Surrogate-model predictions

1. MoN12Si3W2Zn3 (space group Amm2, #38): ML-r²SCAN F_vib(1000 K) -158 meV per atom